rhombohedral InGaZnO4 (11-20)/orthorhombic BaTiO3 (010)
functional: ML-r²SCAN+rVV10 with HSE06 band edges
valence offset (film less substrate): 0.1 eV